Machine-learning estimates, not calculations

monoclinic HfO<sub>2</sub>, Na<sub>Hf</sub>–W<sub>Hf</sub> center by ML-estimated HSE -> binding energy E<sub>b</sub> (E<sub>F</sub> = E<sub>v</sub> + E<sub>g</sub>/2, positive if bound) 1.73 eV